- Hf₅Ga₃/Ga₂AsSb (001): ML-r2SCAN with HSE06 band edges (remark: this method failed a lab check) n-type Schottky barrier height 0.1 eV
- Ta₃B₄/c-BN (110): ML-r2SCAN with HSE06 band edges (remark: this method failed a lab check) n-type Schottky barrier height 3.0 eV
- LaC₂/β-Ga₂O₃ (001): ML-r2SCAN with HSE06 band edges (remark: this method failed a lab check) n-type Schottky barrier height 0.0 eV
- PdSn3 on AlP(001): ML-r2SCAN with HSE06 band edges (remark: this method failed a lab check) n-type Schottky barrier height 0.8 eV
- Pt₅Ga₃/AlN (0001̄): ML-r2SCAN with HSE06 band edges (remark: this method failed a lab check) n-type Schottky barrier height 3.0 eV
- WB/Si (100), with segregated B: ML-r2SCAN with HSE06 band edges (remark: this method failed a lab check) n-type Schottky barrier height 0.6 eV
- Fe₃Si/AlGaN₂ (0001̄): ML-r2SCAN with HSE06 band edges (remark: this method failed a lab check) n-type Schottky barrier height 1.5 eV
- RhGa/β-Ga₂O₃ (001): ML-r2SCAN with HSE06 band edges (remark: this method failed a lab check) n-type Schottky barrier height 0.9 eV
- ZrCu₅/SiGe (110): ML-r2SCAN with HSE06 band edges (remark: this method failed a lab check) n-type Schottky barrier height 0.5 eV
- TaNi₃/AlGaAs₂ (001): ML-r2SCAN with HSE06 band edges (remark: this method failed a lab check) n-type Schottky barrier height 1.0 eV
- ScSn₂/3C-SiC (110): ML-r2SCAN with HSE06 band edges (remark: this method failed a lab check) n-type Schottky barrier height 0.6 eV
- LaOs₂/Ga₂AsSb (110): ML-r2SCAN with HSE06 band edges (remark: this method failed a lab check) n-type Schottky barrier height 0.1 eV